Neural-network predictions for materials that may not exist:

[ML-r2SCAN+rVV10 with HSE06 band edges] Mg(0001) on Li-ended LiAlO2(101) (γ-LiAlO2 structure): n-SBH = 1.74 eV
[ML-DD-RSH-CAM] Ca7W4O19 (space group C2/m), O_i defect (remark: further charges may be stable): transition level ε(1+/0) measured from the VBM = 2.35 eV
[ML-r2SCAN] Ti4P3 on a 3C-SiC (110) substrate: interfacial energy σ = 2.35 J/m^2
[ML-r2SCAN with HSE06's shift] amorphous Ag27Te73 (remark: a learned potential made the glass; this method failed a lab check): predicted Tauc gap = 0.39 eV
[ML-r2SCAN+rVV10] cubic ZnSe (110)/cubic Li2Te (111) interface (remark: this method failed a lab check): work of separation (WoS) = 0.28 J/m^2
[ML-r2SCAN] BaCoAgP (space group P4/nmm): resistivity ρ at 300 K = 27.5 μΩ cm
[ML-r2SCAN+rVV10] amorphous 37GeO2–36HfO2–27MgO (mol%) (remark: a learned potential made the glass): formation energy = -2.77 eV per atom
[ML-PBEsol] ZrSiC2 (space group P42/mnm): B_0 = 223 GPa
[ML-r2SCAN with HSE06 band edges] PbAl2S4 (space group Cccm), Tl_Pb defect, at the allowed chemical potentials that minimize its formation energy (remark: further charges may be stable): defect formation enthalpy with the Fermi energy at midgap = -0.07 eV
[ML-r2SCAN+rVV10] Sc3RhS6 (space group P3m1): effective mass of electrons = 1.02 m_e
[ML-r2SCAN+rVV10] Cd (0001) on a LiTaO3 (10−10) substrate (remark: this method failed a lab check): interfacial cleavage energy = 0.41 J/m^2
[ML-r2SCAN] AgAuS4 (space group P2/c), for T = 300 K: isotopically pure lattice thermal conductivity = 2.06 W/(m·K)
[ML-r2SCAN] a-HfO2 with a Re3Pb metal gate, with 7 interfacial O atoms per nm² (remark: a learned potential made the glass): unrelaxed work of adhesion = 1.82 J/m^2
[ML-r2SCAN] RbAlH2 (space group P1): hole mass = 0.84 m_e
[ML-r2SCAN] Sc15Ga3BiAs8 (space group R3m): B_0 = 81 GPa
[ML-r2SCAN] Y3ThZr3TlCo8 (space group C2/m): heat of formation = -0.16 eV per atom
[ML-r2SCAN] Ca11Al14O32 (space group C2): r2SCAN electronic dielectric constant = 2.61
[an ML model of a learned potential] amorphous 80.2SiO2–16.8Al2O3–3Sc2O3 (mol%): density = 2.37 g/cm3
[ML-r2SCAN+rVV10] Sc4GeN3 (space group P63/mmc): heat of formation = -1.90 eV per atom
[ML-r2SCAN+rVV10 with HSE06 band edges] CuPd (110) on a PbWO4 (001) substrate: n-SBH = 1.71 eV
[ML-r2SCAN] NbMnRuIr (space group F-43m): predicted bandgap energy = 0.00 eV
[ML-r2SCAN+rVV10] Fr2SeBr4Cl2 (space group I4/mmm): effective mass of electrons = 0.47 m_e
[ML-r2SCAN+rVV10 with HSE06 band edges] InSnTe3 (space group P-31m), Pt on Te's site, in the growth that favours it most (remark: further charges may be stable): defect formation enthalpy with the Fermi energy at midgap = 1.87 eV
[ML-RPBE] Be5Al4Cd2B18 (111) (space group P42/mmc): DFT (RPBE) adsorption energy for N* = -1.03 eV
[ML-r2SCAN] MgAg2Ge (111) (space group P4/mmm): work function = 4.29 eV
[ML-r2SCAN+rVV10] Tl (0001) on a TaN-terminated Ta2N (10−11) substrate (remark: this method failed a lab check): interfacial cleavage energy = 1.32 J/m^2
[ML-DD-RSH-CAM] BaSnSi3O9 (space group P-6c2), K_Ba defect (remark: further charges may be stable): transition level ε(0/1−) measured from the VBM = 2.28 eV
[ML-r2SCAN] Ru (space group P63/mmc), dilute Al solute: dissolution energy from the elemental solute = -0.64 eV
[ML-r2SCAN] NaCaCd2GeBi (space group P21/m): predicted bandgap energy = 0.00 eV
[ML-r2SCAN+U] Ag3Cu8AuO6 (010) (space group P-1): surface formation energy = 0.63 J/m^2
[ML-r2SCAN] Sr4Zn3Cu2Rh2 (space group P4/nmm), neutral Vac_Cu defect, at the Cu-rich extreme: formation energy E_f = 0.54 eV
[ML-r2SCAN with HSE06's shift] amorphous Ge47As25Se17Pb11 (remark: a learned potential made the glass; this method failed a lab check): predicted Tauc gap = 0.42 eV